Approximate values from a learned model for possibly hypothetical materials (not first-principles results):

[ML-r2SCAN+rVV10] NaAgPo2 (space group C2/m), (110) facet: specific surface energy = 0.3 J/m2
[ML-DFT-HSE06] K4Mg8In3Sb4P (space group Pm): estimated band gap E_g = 0.5 eV
[ML-DFT-r2SCAN] Cu5InSn2 (space group I4/mcm): ħω_p = 5.7 eV
[ML-DFT-HSE06] MgSiSbP (space group Cc), (010) surface, from the bulk band edges: ionisation energy = 5.3 eV
[ML-DFT-r2SCAN] Mn4CrOs (space group Cmmm): ρ(300 K) = 34 μΩ·cm
[ML-DFT-r2SCAN] Ca2TeRh14Se7O40 (space group P2_1/c), evaluated at temperature T = 300 K: monoisotopic lattice thermal conductivity = 6 W/(m·K)
[ML-HSE06 with spin–orbit coupling] In0.25Ga0.75As0.5625P0.4375/Cd0.125Zn0.875Se heterojunction, (110) orientation, at the in-plane lattice constant of GaAs (remark: this method failed a lab check): conduction band offset E_c(Zn0.875Cd0.125Se) − E_c(In0.25Ga0.75As0.5625P0.4375) = 0.0 eV
[ML-DFT-r2SCAN] La2GaYO6 (space group R-3): high-frequency dielectric constant = 4.4
[ML-DFT-r2SCAN] UPt3Hf (space group P4mm), neutral U vacancy, U-rich: defect formation enthalpy ΔH_f = 2.9 eV
[ML-r2SCAN+U+rVV10] NaTlMnBr4 (space group I-4): formation energy = -1.2 eV/atom
[ML-r2SCAN+rVV10] tetragonal GeO2 (110) deposited on tetragonal Ag4SiO4 (111) (remark: this method failed a lab check): W_sep = 1.1 J/m2
[ML-DFT-r2SCAN] Rb7NaPb8S12 (space group P1): high-frequency dielectric constant ε_∞ (r2SCAN) = 5.6
[ML-r2SCAN+rVV10] C6H16Bi2S6 (space group P21): estimated band gap E_g = 2.5 eV
[ML-G0W0 with spin-orbit coupling] CuZn2InS4 (space group I-42m): estimated band gap E_g = 1.8 eV
[ML-r2SCAN+rVV10 with HSE06 band edges] rhombohedral KNdTe2 (0001) deposited on hexagonal BN (0001) (remark: 4f levels left out): valence band offset E_v(KNdTe2) − E_v(BN) = 4.6 eV
[ML-DFT-r2SCAN] Ca4Sn3O10 (space group P-1), (01-1) facet: ionisation energy = 5.3 eV
[ML-DFT-HSE06] Sr2CrWO8 (space group I-4), (101) facet, from the bulk band edges: ionisation energy = 6.6 eV
[ML-r2SCAN+rVV10 with HSE06 band edges] Fm-3m ZrN(100) on Cmc21 Si2N2O(010) (remark: this method failed a lab check): Schottky barrier height for electrons = 3.5 eV
[ML-DFT-r2SCAN] Zr3Si2 (space group P4/mbm), (100) facet: work function = 3.6 eV
[ML-r2SCAN+rVV10 with HSE06 band edges] monolayer PtSe2 on TiC(100) (remark: this method failed a lab check): Schottky barrier height for electrons = 0.7 eV
[ML-r2SCAN+U] BaMg2Pb3O8 (space group P3m1): formation energy = -1.9 eV/atom
[ML-DFT-HSE06] Ba5Y6O14 (space group P2_1/c), Y-on-Ba antisite (YBa) (remark: further charges may be stable): acceptor level (0/-1) above E_v = 4.7 eV
[ML-r2SCAN with hybrid band edges] a-Ti2B2O7/Si interface (remark: a learned potential made the glass; this method failed a lab check): conduction-edge offset (Ti2B2O7 relative to Si) = 0.7 eV
[ML-r2SCAN+rVV10] melt-quenched amorphous Al0.87B0.13Ox (remark: a learned potential made the glass): material density = 3.0 g/cm^3
[ML-r2SCAN+rVV10 with HSE06 band edges] baddeleyite-type HfO2 (001)/Fe (110) interface: Schottky barrier height for electrons = 1.6 eV
[ML-r2SCAN+rVV10] LiH2Cl3 (space group Pnma): effective mass of holes = 2.8 m_0
[ML-r2SCAN+rVV10 with HSE06 band edges] bcc Ta (110)/cubic Y2O3 (110) (remark: this method failed a lab check): Schottky barrier height for electrons = 1.2 eV
[ML-DFT-r2SCAN] Fe3Sn in contact with a-HfO2 (remark: a learned potential made the glass): unrelaxed work of separation = 0.5 J/m2
[ML-r2SCAN+U] orthorhombic perovskite yttrium cobaltite: effective mass of holes = 6 m_0
[ML-r2SCAN+rVV10 with HSE06 band edges] BaHfSe3 (space group P-1), Ba-on-Se antisite (BaSe) (remark: further charges may be stable): acceptor level (0/-1) above E_v = 1.5 eV
[ML-DFT-r2SCAN] LiAg2SbS4 (space group I-42m): formation energy = -0.4 eV/atom
[ML-DFT-r2SCAN] Y3Sc3Ge4Sb2Te16 (space group P-1), temperature: 300: mean κ_lat at 300 K with no phonon–isotope scattering (r2SCAN phonon BTE) = 0.9 W/(m·K)